Surrogate-model predictions

monoclinic Ga2O3, nearest-neighbour pair of the Cr interstitial and a vacancy left by a missing O atom; ML-estimated HSE06 (remark: shallow levels aren't counted); +2/+1 thermodynamic level below the CBM: 1.41 eV